formula & space group & method & modulus of elasticity in shear [GPa] \\
\hline
La$_{4}$Zr$_{15}$CoNi$_{3}$Sn$_{3}$ & Cmcm, #63 & ML-r2SCAN & 38.3 \\
ScMgRhPd & F-43m, #216 & ML-r2SCAN & 41.7 \\
NaPtTi2 & P-3m1 & ML-r2SCAN+rVV10 & 20.4 \\
Na$_{12}$CdNi$_{3}$O$_{12}$ & P6$_{3}$/mmc, #194 & ML-r2SCAN+U & 32.7 \\
Pd$_{2}$AuBi & P4/mmm, #123 & ML-r2SCAN & 21.2 \\
BaMo2O7 & Cc & ML-r2SCAN & 24.3 \\
Th$_{4}$Ga$_{2}$GeTe$_{5}$ & P1, #1 & ML-r2SCAN+rVV10 & 36.6 \\
PbThI6 & P-31c & ML-r2SCAN+rVV10 & 6.4 \\